orthorhombic Ba1 Ca2 N6 Sr6 [Pmc21], (120) facet by ML-r²SCAN+rVV10 => ionisation energy 1.93 eV
triclinic Ga2 O8 P1 V1 [P-1], (01-1) facet by ML-r²SCAN+U => ionisation energy 7.93 eV
GaAlTeSe [P63mc], (20-21) surface by ML-r²SCAN+rVV10 => ionisation energy 5.38 eV
monoclinic Al1 Nb1 O5 Sr1 [C2/c], (001) facet by ML-r2SCAN => ionisation energy 6.17 eV